Learned estimates of DFT results for known or invented materials.

Y<sub>2</sub>CuIrAl (space group Imm2) by ML-r2SCAN meta-GGA → mean interband ε2 from 800 to 2500 nm 39
Nb<sub>5</sub>C<sub>6</sub> (space group Cmmm) by ML-r2SCAN meta-GGA → mean interband ε2 from 800 to 2500 nm 26
Hf<sub>2</sub>Sc<sub>2</sub>Ti<sub>5</sub>B<sub>8</sub>W<sub>7</sub> (space group P6<sub>3</sub>/mmc) by ML-r2SCAN meta-GGA → mean interband ε2 from 800 to 2500 nm 37
ZrNb<sub>4</sub>Ir<sub>5</sub> (space group P4/mmm) by ML-r2SCAN meta-GGA → mean interband ε2 from 800 to 2500 nm 20
CaAlIn (space group P63/mmc) by ML-r2SCAN meta-GGA → mean interband ε2 from 800 to 2500 nm 23
Sc2Hf2Zr3 (space group C2/m) by ML-r2SCAN meta-GGA → mean interband ε2 from 800 to 2500 nm 42
LaZrCoSb<sub>2</sub> (space group P2/m) by ML-r2SCAN meta-GGA → mean interband ε2 from 800 to 2500 nm 20
MgTi<sub>3</sub>N<sub>4</sub> (space group Pm-3m) by ML-r2SCAN meta-GGA → mean interband ε2 from 800 to 2500 nm 4
Ac<sub>2</sub>GeS (space group I4<sub>1</sub>/amd) by ML-r2SCAN+rVV10 → mean interband ε2 from 800 to 2500 nm 14
La<sub>2</sub>SbAu<sub>3</sub>As<sub>4</sub> (space group P-4m2) by ML-r2SCAN meta-GGA → mean interband ε2 from 800 to 2500 nm 27
CrCoIr<sub>6</sub> (space group P4/mmm) by ML-r2SCAN meta-GGA → mean interband ε2 from 800 to 2500 nm 67
Cd<sub>2</sub>OSe (space group P3m1) by ML-r2SCAN meta-GGA → mean interband ε2 from 800 to 2500 nm 1
Cr<sub>2</sub>GaNi<sub>9</sub>Pt<sub>2</sub> (space group P4/mmm) by ML-r2SCAN meta-GGA → mean interband ε2 from 800 to 2500 nm 62
Zr<sub>6</sub>RuSn<sub>2</sub> (space group P-62m) by ML-r2SCAN meta-GGA → mean interband ε2 from 800 to 2500 nm 34
HfZr<sub>2</sub>NiRh<sub>2</sub>Ag<sub>3</sub> (space group P4/mmm) by ML-r2SCAN meta-GGA → mean interband ε2 from 800 to 2500 nm 37
Ca<sub>2</sub>Ir (space group Fm-3m) by ML-r2SCAN meta-GGA → mean interband ε2 from 800 to 2500 nm 9